| Compound | Method | Remark | Schottky barrier height for electrons [eV] |
|---|---|---|---|
| single-layer MoSe2 supported on PtTe2 | ML-r2SCAN+rVV10 with HSE06 band edges | this method failed a lab check | 0.62 |
| single-layer PdSe2 supported on Td-WTe2 | ML-r2SCAN+rVV10 with HSE06 band edges | this method failed a lab check | 1.09 |
| monolayer phosphorene on HfN(100) | ML-r2SCAN+rVV10 with HSE06 band edges | this method failed a lab check | 0.20 |
| single-layer HfS2 supported on Mg (10-10) | ML-r2SCAN+rVV10 with HSE06 band edges | this method failed a lab check | 0.25 |
| monolayer GaTe on NiAl(110) | ML-r2SCAN+rVV10 with HSE06 band edges | this method failed a lab check | 0.57 |
| monolayer PdS2 on Rh(111) | ML-r2SCAN+rVV10 with HSE06 band edges | this method failed a lab check | 0.80 |
| single-layer GaTe supported on Fe (110) | ML-r2SCAN+rVV10 with HSE06 band edges | this method failed a lab check | 0.63 |
| single-layer ZrNCl supported on Fe (110) | ML-r2SCAN+rVV10 with HSE06 band edges | this method failed a lab check | 0.07 |
| single-layer HfSe2 supported on Cd (10-10) | ML-r2SCAN+rVV10 with HSE06 band edges | this method failed a lab check | 0.20 |
| single-layer WSi2N4 supported on Pb (110) | ML-r2SCAN+rVV10 with HSE06 band edges | this method failed a lab check | 0.63 |
| single-layer MoSi2N4 supported on 1T-TaS2 | ML-r2SCAN+rVV10 with HSE06 band edges | this method failed a lab check | 1.60 |
| single-layer MoS2 supported on Tl (0001) | ML-r2SCAN+rVV10 with HSE06 band edges | this method failed a lab check | 0.22 |
| single-layer α-In2Se3 (tetrahedral In down) supported on VTe2 | ML-r2SCAN+rVV10 with HSE06 band edges | this method failed a lab check | 0.87 |
| single-layer GaS supported on ZrSiTe | ML-r2SCAN+rVV10 with HSE06 band edges | this method failed a lab check | 1.33 |
| monolayer PdSe2 on Cr(110) | ML-r2SCAN+rVV10 with HSE06 band edges | this method failed a lab check | 1.14 |
| single-layer PbI2 supported on Cd (0001) | ML-r2SCAN+rVV10 with HSE06 band edges | this method failed a lab check | -0.31 |